Surrogate-model predictions for possibly hypothetical materials (not first-principles results):

compound & functional & interface energy [J m-2] \\
\hline
CoSi2 on Cd2SeTe(001) & ML-r²SCAN & 1.58 \\